Machine-learning estimates, not calculations

Calculations on Hf2Te(001) on top of LaMg3(100) with estimated r2SCAN+rVV10 yield an interfacial work of separation of 1.3 J/m2.

With estimated r2SCAN+rVV10, we obtain for Th(100) on top of ZrMo2(100) an interfacial work of separation of 3.4 J/m2.

Calculations on Im-3m W(100) on Pnma Cr3C(010) with estimated r2SCAN+rVV10 yield an interfacial work of separation of 6.5 J/m2.

With estimated r2SCAN+rVV10, we obtain for Mg3Sb2(10-11) on top of BaHCl(101) an interfacial work of separation of 0.7 J/m2.

With estimated r2SCAN+rVV10, we obtain for cubic LaAlO3(110) on top of K2Pt(111) an interfacial work of separation of 0.4 J/m2.

Calculations on Cu3NbSe4(110) on top of Bi2S3(100) with estimated r2SCAN+rVV10 yield an interfacial work of separation of 0.5 J/m2.

Calculations on Ho(0001) on top of RbHoSe2(10-14) with estimated r2SCAN+rVV10 (remark: this method failed a lab check: work of separation) yield an interfacial work of separation of 1.2 J/m2.

With estimated r2SCAN+rVV10, we obtain for KN3(001) on top of KAuO2(010) an interfacial work of separation of 0.2 J/m2.

Calculations on P42/mnm RuO2(101) on Pnma NiGe(011) with estimated r2SCAN+rVV10 yield an interfacial work of separation of 1.5 J/m2.

Calculations on TaBO4(110) on top of YAlO3(110) with estimated r2SCAN+rVV10 yield an interfacial work of separation of 1.3 J/m2.

With estimated r2SCAN+rVV10, we obtain for NiAl(111) on top of RuGe(100) (remark: this method failed a lab check: work of separation) an interfacial work of separation of 3.7 J/m2.

Calculations on Au(111) on top of FeNi(100) with estimated r2SCAN+rVV10 yield an interfacial work of separation of 3.4 J/m2.

Calculations on I4/mcm Ta2B(101) on I4/mmm MoSi2(110) with estimated r2SCAN+rVV10 yield an interfacial work of separation of 4.3 J/m2.

Calculations on P63/mmc Dy(0001) on Fm-3m HoTe(100) with estimated r2SCAN+rVV10 yield an interfacial work of separation of 1.6 J/m2.

With estimated r2SCAN+rVV10, we obtain for LaZn5(11-21) on top of TaB(010) an interfacial work of separation of 3.6 J/m2.

With estimated r2SCAN+rVV10, we obtain for the Si-ended Mo5Si3(110)–Pt(001) interface (remark: this method has passed no lab check, and failed one on pairs that react) an interfacial work of separation of 4.4 J/m2.